These calculated values have been blurred a little, so none is exact.

The entry for N_Ge or N_Si at the Ge/Si0.25Ge0.75(001) heterointerface (1.59×10¹⁴ atoms/cm²) (remark: another sort of site lies lower; the alloy is an ordered stand-in) records the approximate r2SCAN interstitial energy in the Si0.25Ge0.75 interior with respect to the main interface site as -1.24 eV.
The approximate HSE06 number for the E(Si site, interior of Si) − E(main interface site) of Te in place of Ge or Si at the interface of Si0.5Ge0.5 on Si(110) (1.19×10¹⁴ per cm²) (remark: the alloy is an ordered stand-in) is about 0.0 eV.
In the case of scandium substituted for gallium or indium at the interface between In0.25Ga0.75N and the GaN(0001) substrate (2.85×10¹⁴ atoms/cm²) (remark: a nearly equal site gives another shift), the energy on the Ga site in the fifth atomic layer of GaN relative to the main interface site from approximate r2SCAN is 0.1 eV.
Modelling B substituting for Ge or Si at the Si/Si0.75Ge0.25(001) interface (1.66×10¹⁴ atoms/cm²) (remark: the alloy is an ordered stand-in) with approximate r2SCAN, one finds that the energy at the Si site in the second atomic layer of Si0.75Ge0.25 relative to the main interface site is -0.03 eV.
For Sb_N at the Al0.25Ga0.75N/GaN(0001) interface (2.85×10¹⁴ atoms/cm²), the total energy with the impurity replacing N in the fourth atomic layer of GaN minus that with it at the main interface site expected from approximate r2SCAN is 0.05 eV.
Next is Fe in place of Al or Ga at the interface of AlN on GaN(0001) (2.85×10¹⁴ per cm²), where approximate HSE06 puts the relative energy (Ga site in bulk-like GaN vs. main interface site) at 0.1 eV.
For a system consisting of Mg in place of Al or Ga at the interface of Al0.25Ga0.75As on GaAs(001) (1.56×10¹⁴ per cm²), the approximate r2SCAN energy at the Al site in the second atomic layer of Al0.25Ga0.75As relative to the main interface site is about 0.0 eV.
The approximate HSE06 result for the relative energy when substituting for Ge in the first Ge atomic layer (main interface site = 0) of Tl substituting for Ge at the interface between GaAs and the Ge(110) substrate (1.46×10¹⁴ atoms/cm²) is about 0.0 eV.
The approximate r2SCAN result for the E(Ge site, interior of Ge) − E(main interface site) of In substituting for Ge at the interface between GaAs and the Ge(110) substrate (1.46×10¹⁴ atoms/cm²) is 0.15 eV.
The approximate r2SCAN data give the relative energy when substituting for Si in the first Si atomic layer (main interface site = 0) for carbon substituted for germanium or silicon at the interface of Si0.5Ge0.5 grown on Si(001) (1.69×10¹⁴ atoms/cm²) (remark: the alloy is an ordered stand-in) as 0.10 eV.
